# ML estimates for materials that may not exist (not simulated directly)

With ML-r2SCAN+rVV10, we obtain for a Cu3Au(111) coating on rock salt-type VN(001) (remark: this method failed a lab check) an interfacial cleavage energy of 1.7 J/m^2.
With ML-r2SCAN+rVV10, we obtain for an AgMg(110) coating on rock salt-type HfN(110) (remark: this method failed a lab check) an interfacial cleavage energy of 2.5 J/m^2.
Calculations on an Ir(001) coating on fluorite-type NiSi2(110) with ML-r2SCAN+rVV10 (remark: this method failed a lab check) yield an interfacial cleavage energy of 5.0 J/m^2.
With ML-r2SCAN+rVV10, we obtain for a Sb(0001) coating on Zr-terminated orthorhombic perovskite-type SrZrO3(010) (remark: this method failed a lab check) an interfacial cleavage energy of 0.4 J/m^2.
Calculations on a CuPd(110) coating on B-terminated aluminium diboride-type ScB2(0001) with ML-r2SCAN+rVV10 (remark: this method failed a lab check) yield an interfacial cleavage energy of 4.4 J/m^2.
With ML-r2SCAN+rVV10, we obtain for Cu3Au(111) on HfO2(101) (tetragonal zirconia structure) (remark: this method failed a lab check) an interfacial cleavage energy of 0.9 J/m^2.
With ML-r2SCAN+rVV10, we obtain for an Ir(111) coating on B-terminated aluminium diboride-type NbB2(0001) (remark: this method failed a lab check) an interfacial cleavage energy of 4.3 J/m^2.
With ML-r2SCAN+rVV10, we obtain for Cd(0001) on BeAl2O4(101) (olivine structure) (remark: this method failed a lab check) an interfacial cleavage energy of 0.7 J/m^2.
With ML-r2SCAN+rVV10, we obtain for a Co(0001) coating on CuAl2-type W2B(101) (remark: this method failed a lab check) an interfacial cleavage energy of 4.9 J/m^2.
Calculations on a Ga(010) coating on Zr-terminated 211 MAX-type Zr2SnC(0001) with ML-r2SCAN+rVV10 (remark: this method failed a lab check) yield an interfacial cleavage energy of 3.4 J/m^2.
Calculations on a Pd(111) coating on fluorite-type ThO2(111) with ML-r2SCAN+rVV10 (remark: this method failed a lab check) yield an interfacial cleavage energy of 1.3 J/m^2.
Calculations on a Ta(110) coating on rock salt-type LiF(001) with ML-r2SCAN+rVV10 (remark: this method failed a lab check) yield an interfacial cleavage energy of 0.3 J/m^2.
Calculations on a Cr(110) coating on wurtzite-type BeO(11−20) with ML-r2SCAN+rVV10 (remark: this method failed a lab check) yield an interfacial cleavage energy of 1.1 J/m^2.
With ML-r2SCAN+rVV10, we obtain for Au(001) on VC(001) (rock salt structure) (remark: this method failed a lab check) an interfacial cleavage energy of 1.8 J/m^2.
Calculations on AgMg(110) on PtSi(011) (MnP structure) with ML-r2SCAN+rVV10 (remark: this method failed a lab check) yield an interfacial cleavage energy of 2.2 J/m^2.
Calculations on a La(111) coating on caesium chloride-type RuSi(110) with ML-r2SCAN+rVV10 (remark: this method failed a lab check) yield an interfacial cleavage energy of 3.1 J/m^2.